Machine-learning estimates (not calculations)

Calculations on triclinic Ca(H2PO4)2·H2O (space group P-1, No. 2) with ML-r2SCAN+rVV10 (remark: without LO-TO splitting) yield a top zone-centre optical mode of 3574 cm⁻¹.
With ML-r2SCAN+rVV10, we obtain for Hf(0001) on ZrSiO4(100) (zircon structure) (remark: this method failed a lab check) a work of separation (WoS) of 1.79 J m-2.